Sr3Mg4InCu2As4Au2 [I4/mmm] was studied in ML-r2SCAN meta-GGA, where its rigidity modulus equals 33.8 GPa. Within ML-r2SCAN meta-GGA, PuIr2Ca2 [C2/c] is found to have a rigidity modulus of 29.5 GPa.